Calculated results with some random noise added

A complex of Nb on the Hf site and the O vacancy in monoclinic HfO2 was studied in approximate HSE06, where its binding energy of the pair in charge state 0 equals 0.6 eV.

N occupying one O site next to substitutional Ga on the Al site in α-Al2O3 was studied in approximate HSE06, where its complex binding energy for total charge +1 equals 0.32 eV.

The first-neighbour pair formed by substitutional S on the N site and F substituting for N in wurtzite GaN was studied in approximate HSE06, where its binding energy (positive if they attract) (F_N(+2) + S_N(+1) → F_N–S_N(+3)) equals -0.73 eV.

Within approximate HSE06, interstitial Co beside a Sn_Si substitution in diamond cubic Si (Fd-3m) is found to have a neutral binding energy of -0.01 eV.